Surrogate-model predictions

Within ML-estimated r2SCAN+rVV10, platinum (111) on copper dialuminide (101) is found to have a work of separation of 4.3 J/m².

Within ML-estimated r2SCAN+rVV10, C2/m CoGe(001) on Fm-3m Li2Se(110) (remark: this method failed a lab check: work of separation) is found to have a work of separation of 1.3 J/m².

Nb₃B₄ (001) on titanium trisulfide (101̄) was studied in ML-estimated r2SCAN+rVV10 (remark: this method failed a lab check: work of separation), where its work of separation equals 3.8 J/m².

Within ML-estimated r2SCAN+rVV10, P42/nmc HfO2(001) on P-43m Cu3NbSe4(100) is found to have a work of separation of 0.6 J/m².